However they are worded, all statements below give machine-learned estimates of the named method's results, not calculations or measurements. Some random noise has been added.

If you need the segregation energy for the Cl_i defect at the interface of silicon (110) with an overlayer of tin (remark: an idealized interface), ML-estimated r2SCAN gives -3.1 eV.
For copper substituting for silicon adjacent to barium substituting for germanium in zinc-blende SiGe (F-43m, ordered arrangement of the alloy atoms), ML-estimated HSE06 gives the Eb (positive means attraction) for neutral pair from neutral constituents as about 2.05 eV.
Question: For the O_N-S_i associate in hexagonal BN, what is the binding energy of the complex (positive means attraction) for neutral defects in ML-estimated HSE06? Answer: 4.7 eV.
At the ML-estimated r2SCAN level, the segregation energy per dopant atom for the Ti_i defect where Ta0.8B0.2O2.3 meets Si3Ge (001) (remark: an idealized interface; a learned potential made the glass) is about -1.3 eV.
The dopant segregation energy for an interface between cadmium and silicon (111) containing one Zr atom in an interstitial position (remark: an idealized interface), according to ML-estimated r2SCAN, is about -1.8 eV.
For a film of rhodium (111) on corundum-structured alumina (0001) with B at an areal density of 6.4 nm^-2 at the interface (remark: this method failed a lab check: a work of adhesion's change between two substrates), we find the ML-estimated r2SCAN+rVV10 relaxed interfacial work of separation to be 2.78 J/m2.
According to ML-estimated r2SCAN+rVV10, the work of separation (relaxed, with the impurity staying on whichever surface gives the lower energy) for the copper (111)/Ta-terminated ditantalum nitride (0001) interface with F at a coverage of 1/3 ML (remark: this method has passed no lab check, and failed one on pairs that react) equals 2.0 J/m2.
